Estimates, from a fitted model

# ML-estimated volume per atom [Å³ per atom]; ML-estimated thermal conductivity κ [W/(cm K)]; ML-estimated formation enthalpy per atom [eV/atom]
tetragonal TiPrLiO4 (P4/nmm) = 12.01 0.0195 -3.32
Cd6ErPr2As6P = 24.3 0.0146 -0.71
InNdBa2S5 = 26.8 0.0090 -1.98
MnDy2Rb8S8 = 32.0 0.0095 -1.61
triclinic Ce2SiO7C (P-1) = 12.68 0.0250 -3.16
InCa3K3Sb4 = 34.3 0.0109 -0.78
W2Na2S7 = 23.7 0.0146 -0.74
Cs4PH8C2BrO4 = 17.61 0.0067 -1.11